Estimates for ideal, clean interfaces

{"compound": "P-6m2 TaN(10-10) on Cmcm Nb2B3(111)", "method": "surrogate r2SCAN+rVV10", "W_sep [J/m2]": 2}
{"compound": "B2 NdCd(110) on a hexagonal ZrB2(10-11) substrate", "method": "surrogate r2SCAN+rVV10", "W_sep [J/m2]": 2.5}